ML-r²SCAN+U gives Mn3TlHf2(PO4)6 [P1] an estimated band-gap energy of 0.70 eV.

ML-r2SCAN gives Fe18Ni27Sn20N10 [I-4m2, #119] an estimated band-gap energy of 0.00 eV.